crystal  space group  case  theory  result
Ga8Sc6SeSi2Te4  I4/mmm  -  ML-r²SCAN  reflectance (650 nm) 51.5 %
Cu10Ga7Mo4Pt  P4/mmm  -  ML-r²SCAN  spin polarisation of current -2 %
Ag4Ga2Sn3Y5  P2  -  ML-r²SCAN  absorption of a small sphere in water (700 to 1350 nm) 5.42 μm²/μm³
Cs5LuO16W4  C2/c  -  ML-r²SCAN shifted to the HSE06 gap  onset of direct absorption at 10 per μm 6.44 eV
H3KO12P4  P1  -  ML-r²SCAN shifted to the HSE06 gap  estimated onset above band gap 0.708 eV
S4Sn3Sr  Pm  -  ML-r²SCAN+rVV10  vibrational free energy (100 K) 21.4 meV/atom
NiHf3S6  Pnma  -  ML-r²SCAN  longitudinal sound speed 4.52 km/s
Mg4AgAu5  P4/mmm  -  ML-r²SCAN  estimated band gap with spin-orbit coupling 0.00 eV
CaRh3Zn  I4mm  -  ML-r²SCAN  Young's modulus 118 GPa
RbS2Sc  P63/mmc  -  ML-r²SCAN  elastic constant (C13) 28 GPa
CdMnO3  R-3  -  ML-r²SCAN+U  distance to the next conduction band of its spin 0.18 eV
MnNb6Ni6O22  P21/c  -  ML-r²SCAN+U  estimated least direct gap 2.12 eV
BrF2K5O  Immm  -  ML-r²SCAN  r2SCAN gap without the coupling 1.64 eV
O4ScW  Cmmm  -  ML-r²SCAN+U and HSE06  strongest infrared line's intensity 2712 km/mol
Co2MnSc8  C2/m  -  ML-r²SCAN  mean interband ε2 from 800 to 2500 nm 30.1
S2Sc3  R-3c  -  ML-r²SCAN  reflectance (550 nm) 44.7 %
SSe  I4/mmm  -  ML-HSE06  estimated band gap with spin-orbit coupling 1.19 eV
Cu2ZnSnSe4  I-4  at 300 K  ML-r²SCAN  lattice thermal conductivity 6.8 W/(m K)
Pnna GeAsSe(001) on P-4m2 Ga2AsP(100) [zincblende (110)], fit 3  -  -  ML-r²SCAN+rVV10  interface dipole -0.27 eV
double perovskite CrLa2MnO6  -  -  ML-r²SCAN+U  vibrational free energy (100 K) 58.7 meV/atom
Cl2O5Ra3Sc2  I4/mmm  -  ML-HSE06+D3  density 6.93 g/cm³
Al0.125Ga0.875As–In0.375Al0.625P heterointerface on a (110) AlAs0.75P0.25 substrate  -  -  ML-HSE06 with spin–orbit coupling  estimated second layer's gap 2.20 eV
GaOs4Si7  Cc  -  ML-r²SCAN  density 9.9 g/cm³
Si–Si0.0625Ge0.9375 heterointerface on a (001) Si0.75Ge0.25 substrate  -  -  ML-HSE06 with spin–orbit coupling  estimated second layer's gap 0.599 eV